Estimated by a model fitted to DFT

estimated HSE06 predicts that a nearest-neighbor pair of a missing B atom and Se substituting for As in cubic BAs [F-43m] has a binding energy at E_F = mid-gap of 1.92 eV.